Estimates for ideal, clean interfaces

{"compound": "R-3m CuInO2(11-20) on P63/mmc LiNbO2(0001)", "method": "ML-estimated r²SCAN+rVV10", "work of separation [J/m²]": 1.2}
{"compound": "C2/m TaSb2(10-1) on P213 RhSi(100)", "method": "ML-estimated r²SCAN+rVV10", "work of separation [J/m²]": 1.3}